crystal  space group  method  reflectance at 450 nm [%]
TaAg9In2  P4/mmm  ML-r2SCAN meta-GGA  63.9
monoclinic Ba2Zn3CuSb2As2  Pm  ML-r²SCAN+rVV10  42.9